Learned estimates of DFT results

Q: What does ML-r²SCAN+rVV10 give for MgTlAlS4 (I-4)?
A: The isotope-pure κph at T = 300 K, averaged over directions (BTE, r2SCAN) is 4.0 W/m-K.

Task: estimate the ML-r²SCAN+rVV10 result for I-42d AgInS2(110) on Pm-3m RuAl(100) (remark: this method failed a lab check).
Answer: work of separation 3.23 J/m2

Task: estimate the ML-r2SCAN meta-GGA result for BaIrGe3 (Cmmm).
Answer: formation energy from the elements -0.46 eV atom⁻¹

Q: What does ML-r²SCAN, quasi-harmonic to first order give for Nb3Au (Pm-3n)?
A: The r2SCAN-calculated average linear thermal expansivity at T = 300 K is 7.5 ppm/K.

Q: What does ML-r²SCAN+rVV10 give for TmTl(100) (Pm-3m) on WSi2(001) (I4/mmm), coincidence cell 4 (remark: this method failed a lab check)?
A: The work of separation is 3.96 J/m2.

Task: estimate the ML-r2SCAN meta-GGA result for Mn2Cu5Zn5 (C2/m).
Answer: predicted band gap 0.00 eV

Task: estimate the ML-r2SCAN meta-GGA result for amorphous Si55Ca45 oxide (remark: a learned potential made the glass).
Answer: static dielectric constant 8.2

Task: estimate the ML-r²SCAN+rVV10 result for Cu2MgSiS4(110) (Pmn2_1) on Ca3MoN3(100) (Cmcm) (remark: this method failed a lab check).
Answer: work of separation 1.02 J/m2

Task: estimate the ML-r2SCAN meta-GGA result for V3PdC (C2/m).
Answer: formation energy from the elements -0.37 eV atom⁻¹

Task: estimate the ML-r²SCAN+rVV10 result for single-layer SnS in contact with Pd(110).
Answer: unrelaxed work of adhesion 3.01 J/m2

Task: estimate the ML-r²SCAN+rVV10 result for amorphous Ge–Te–Se–S (11 at.% Ge, 25 at.% Te, 5 at.% Se and 59 at.% S) (remark: a learned potential made the glass).
Answer: mass density (ρ) 3.53 g/cm³

Task: estimate the ML-r²SCAN on a learned potential's paths result for vacancy-mediated palladium self-diffusion in YPdRuO5 (C2/c) (ion charge: 3, path: the easiest).
Answer: barrier height for migration 1.54 eV